# Values estimated by a neural network for known or invented materials

Within ML-r²SCAN+rVV10 with HSE06 band edges, monolayer WSe2/Ti2CCl2 (remark: this method failed a lab check) is found to have an n-type SBH of 1.2 eV.
Within ML-r²SCAN+rVV10 with HSE06 band edges, monolayer MoSSe (Se side down) on Hf(10-10) (remark: this method failed a lab check) is found to have an n-type SBH of 0.9 eV.
monolayer ZrS3/Re(0001) was studied in ML-r²SCAN+rVV10 with HSE06 band edges (remark: this method failed a lab check), where its n-type SBH equals 0.1 eV.
Within ML-r²SCAN+rVV10 with HSE06 band edges, monolayer α-In2Se3 (octahedral In down)/Pd(111) (remark: this method failed a lab check) is found to have an n-type SBH of -0.2 eV.
monolayer ZrSe3/Hf(0001) was studied in ML-r²SCAN+rVV10 with HSE06 band edges (remark: this method failed a lab check), where its n-type SBH equals 0.1 eV.
Within ML-r²SCAN+rVV10 with HSE06 band edges, monolayer ZrSe2/Ti(0001) (remark: this method failed a lab check) is found to have an n-type SBH of 0.4 eV.
Within ML-r²SCAN+rVV10 with HSE06 band edges, monolayer Bi2Te3/NbC(100) (remark: this method failed a lab check) is found to have an n-type SBH of -0.9 eV.
monolayer GeS on In(001) was studied in ML-r²SCAN+rVV10 with HSE06 band edges (remark: this method failed a lab check), where its n-type SBH equals 0.8 eV.
monolayer PtSe2/Zn(10-10) was studied in ML-r²SCAN+rVV10 with HSE06 band edges (remark: this method failed a lab check), where its n-type SBH equals 0.7 eV.
Within ML-r²SCAN+rVV10 with HSE06 band edges, monolayer MoS2/ZrC(100) (remark: this method failed a lab check) is found to have an n-type SBH of 0.2 eV.
Within ML-r²SCAN+rVV10 with HSE06 band edges, monolayer HfS2 on Ir(100) (remark: this method failed a lab check) is found to have an n-type SBH of 0.7 eV.
monolayer MoSSe (Se side down)/MoSi2(110) was studied in ML-r²SCAN+rVV10 with HSE06 band edges (remark: this method failed a lab check), where its n-type SBH equals 0.7 eV.
Within ML-r²SCAN+rVV10 with HSE06 band edges, monolayer InSe/Fe(100) (remark: this method failed a lab check) is found to have an n-type SBH of 0.9 eV.
Within ML-r²SCAN+rVV10 with HSE06 band edges, monolayer WSSe (S side down) on Ca2N (remark: this method failed a lab check) is found to have an n-type SBH of 0.5 eV.
monolayer MoSe2 on RhTe2 was studied in ML-r²SCAN+rVV10 with HSE06 band edges (remark: this method failed a lab check), where its n-type SBH equals 1.0 eV.
Within ML-r²SCAN+rVV10 with HSE06 band edges, monolayer SnO/Pt(100) (remark: this method failed a lab check) is found to have an n-type SBH of 2.0 eV.
Within ML-r²SCAN+rVV10 with HSE06 band edges, monolayer WSi2N4/Td-WTe2 (remark: this method failed a lab check) is found to have an n-type SBH of 1.6 eV.
Within ML-r²SCAN+rVV10 with HSE06 band edges, monolayer SnS/Mo(110) (remark: this method failed a lab check) is found to have an n-type SBH of 0.9 eV.
monolayer ZrSe3/Cd(0001) was studied in ML-r²SCAN+rVV10 with HSE06 band edges (remark: this method failed a lab check), where its n-type SBH equals 0.4 eV.
monolayer WSe2 on MoSi2(110) was studied in ML-r²SCAN+rVV10 with HSE06 band edges (remark: this method failed a lab check), where its n-type SBH equals 0.6 eV.
monolayer WS2 on Ru(0001) was studied in ML-r²SCAN+rVV10 with HSE06 band edges (remark: this method failed a lab check), where its n-type SBH equals 0.8 eV.
monolayer WSe2/Ag(100) was studied in ML-r²SCAN+rVV10 with HSE06 band edges (remark: this method failed a lab check), where its n-type SBH equals 0.6 eV.
Within ML-r²SCAN+rVV10 with HSE06 band edges, monolayer MoS2/Ti(11-20) (remark: this method failed a lab check) is found to have an n-type SBH of 1.1 eV.
Within ML-r²SCAN+rVV10 with HSE06 band edges, monolayer WSe2/Zn(0001) (remark: this method failed a lab check) is found to have an n-type SBH of 0.7 eV.